ZnS1−xSex (x = 0.6875)/AlAs1−xPx (x = 0.3125) heterostructure, coherently strained to (001)-oriented GaAs | ML-HSE06 with spin–orbit coupling (remark: this method failed a lab check) | VBO (ZnS0.3125Se0.6875 − AlAs0.6875P0.3125): -0.46 eV
(10-10)-oriented Ba3Ta2MoO9 surface (space group P-3m1, no. 164) | ML-r2SCAN+rVV10 | γ_surf: 1.48 J m-2
BaSnSb (space group P4/nmm) | ML-r2SCAN+rVV10 | heat of formation: -0.77 eV/atom
Ca3TaNb2Ag3Se12 (space group P-1, no. 2), 300 K | ML-r2SCAN+rVV10 | κ_lat without phonon-isotope scattering: 0.53 W/(m·K)